Machine-learning estimates, not calculations

| Crystal | Method | Remark | Work of separation [J/m²] |
|---|---|---|---|
| cubic TaC(100)/cubic Na$_2$S(111) junction | ML-predicted r2SCAN+rVV10 | this method failed a lab check: work of separation | 0.43 |
| cubic HfC(100)/cubic HfRu(100) junction | ML-predicted r2SCAN+rVV10 | - | 5.21 |
| Pm-3m CsAu(110) on P-3m1 SrMg2Bi2(0001) | ML-predicted r2SCAN+rVV10 | - | 0.66 |
| P6/mmm HfB2(11-20) on Cmcm NaAlF4(010) | ML-predicted r2SCAN+rVV10 | this method failed a lab check: work of separation | 1.16 |
| rhombohedral Ti$_8$C$_5$(0001)/B2 ErMg(111) junction | ML-predicted r2SCAN+rVV10 | - | 3.2 |
| hexagonal Zr$_5$Si$_3$(0001)/bcc Ta(110) junction | ML-predicted r2SCAN+rVV10 | - | 4.18 |
| cubic ScPd$_3$(100)/L12 Ni$_3$Si(100) junction | ML-predicted r2SCAN+rVV10 | - | 4.22 |
| Ta-terminated Ta$_2$AlC(0001) with a Rh(001) overlayer | ML-predicted r2SCAN+rVV10 | this method has passed no lab check, and failed one on pairs that react | 6.68 |
| tetragonal CoSn$_2$(110)/cubic TaN(100) junction | ML-predicted r2SCAN+rVV10 | - | 1.36 |
| trigonal Ti$_6$O(0001)/cubic Xe(110) junction | ML-predicted r2SCAN+rVV10 | this method failed a lab check: work of separation | 0.28 |
| VN(001) with a Ta(110) overlayer | ML-predicted r2SCAN+rVV10 | this method has passed no lab check, and failed one on pairs that react | 3.28 |
| tetragonal Ti$_5$Se$_4$(100)/ε-ZnO$_2$H$_2$(001) junction | ML-predicted r2SCAN+rVV10 | this method failed a lab check: work of separation | 0.89 |
| Os(0001) on Ta3N5(110) (pseudobrookite structure) | ML-predicted r2SCAN+rVV10 | this method failed its lab check | 2.18 |
| hexagonal Zr$_5$Al$_3$C(10$\bar{1}$0)/cubic Pd$_3$Sn(110) junction | ML-predicted r2SCAN+rVV10 | - | 3.85 |
| CsCl-type LiTl(100)/NaCl-type ThGe(100) junction | ML-predicted r2SCAN+rVV10 | - | 1.23 |
| orthorhombic Ti$_6$Ge$_5$(010)/cubic Ir(110) junction | ML-predicted r2SCAN+rVV10 | - | 5.74 |
| orthorhombic Co$_2$Si(100)/orthorhombic Ca$_2$Ge(100) junction | ML-predicted r2SCAN+rVV10 | this method failed a lab check: work of separation | 2.2 |
| CdF$_2$(111) with a Cr(110) overlayer | ML-predicted r2SCAN+rVV10 | this method failed a lab check: a work of adhesion's change between two substrates | 1.74 |
| Fm-3m Ir(111) on P42/mnm TiO2(101) | ML-predicted r2SCAN+rVV10 | this method failed a lab check: work of separation | 1.73 |
| Mo-terminated SrMoO$_3$(001) with a Ce(111) overlayer | ML-predicted r2SCAN+rVV10 | this method has passed no lab check, and failed one on pairs that react | 2.9 |
| P212121 BaSiO3(001) on P42/m La2Pd2O5(100) | ML-predicted r2SCAN+rVV10 | - | 0.93 |
| CsCl-type YbIn(111)/rutile RuO$_2$(110) junction | ML-predicted r2SCAN+rVV10 | - | 3.09 |
| tetragonal Ir$_3$Si(101)/4H-CdBr$_2$(0001) junction | ML-predicted r2SCAN+rVV10 | this method failed a lab check: work of separation | 0.38 |
| hexagonal Hf$_2$S(10$\bar{1}$2)/tetragonal NbTe$_4$(100) junction | ML-predicted r2SCAN+rVV10 | - | 2.43 |